compound, space group, functional, remark, result
LiMgGaTe3, I-42d, ML-r2SCAN meta-GGA, -, electronic permittivity by r2SCAN 6.01
"interface of ZnCdSe (56.25% Zn) with Cd0.6875Mg0.3125S0.1875Se0.8125, coherently strained to (001)-oriented Zn0.625Cd0.375Se", -, ML-HSE06+SOC, this method failed a lab check, hole barrier from the first layer into the second 0.23 eV
"interface of β-(Al0.75In0.25)2O3 with β-(In0.125Ga0.875)2O3, coherently strained to (010)-oriented β-Al0.25Ga1.75O3", -, an ML model of a dielectric-dependent hybrid+SOC, this method failed a lab check, electron barrier from the first layer into the second -1.05 eV
ScTi4Pd3, Immm, ML-r2SCAN meta-GGA, -, plasma frequency 2.94 eV
Rb2AgAlCl6, P-1, ML-r2SCAN+U, -, energy of formation -1.81 eV per atom
"(Be,Y)Ox-inserted amorphous SiO2/HfO2 (inserted cations: 75% Be, 25% Y)", -, ML-r2SCAN meta-GGA, a learned potential made the glass; this method failed a lab check; the HfO2 is largely crystalline, threshold shift -0.070 V
amorphous Fe42Ni45B13, -, ML-r2SCAN meta-GGA, a learned potential made the glass, density 8.03 g/cm³
Ag2GeO3(010) [P212121]/ZnO(10-10) [P63mc] heterojunction, -, ML-r2SCAN+rVV10 with HSE06 band edges, -, valence offset (film less substrate) 0.80 eV